Compound	Symmetry	System	Method	Remark	Result
orthorhombic tantalum cobalt boride (TaCo₂B₂)	Cmc2₁	(100) face	ML-r2SCAN	-	γ_surf 3.3 J m⁻²
trigonal SF₆	P3̄m1	-	ML-HSE06	-	estimated energy band gap 9.4 eV
monoclinic thallium magnesium palladium oxide (Tl₆Mg₅PdO₁₆)	P2/m	-	ML-r2SCAN	-	average electron effective mass 0.3 m_e
monoclinic C₈H₁₁N₉O₅	P2₁/m	-	ML-r2SCAN+rVV10	-	isotopically pure average lattice thermal conductivity at 300 K (r2SCAN, BTE) 1.6 W/m-K
SmRbW2O8	P-1	(111) surface	ML-r2SCAN	-	γ_surf 0.5 J m⁻²
tetragonal gallium aluminum arsenide (GaAlAs₂)	I4̄2d	(102) face, from the bulk band edges	ML-r2SCAN	-	VBM depth below vacuum 5.4 eV
rhombohedral K₈Br₅Cl₃	R3̄m	-	ML-r2SCAN+rVV10	-	m_h 4 m_e
hexagonal Al₅C₃N	P6₃/mmc	Ga at the Al position, in the growth that favours it most	ML-r2SCAN with HSE06 band edges	further charges may be stable	formation energy (E_F = E_g/2) 0.6 eV